compound & functional & remark & VBM of AlAs relative to GaN [eV] \\
\hline
AlAs–GaN heterointerface grown on GaAs(001) & ML-HSE06+SOC & this method failed a lab check & 0.47 \\